Values estimated by a neural network for materials that may not exist

crystal  method  remark  separation work [J/m^2]
Ba3In2O6(001) grown on Ca4P2O(110)  ML-r²SCAN+rVV10  this method failed a lab check  1.07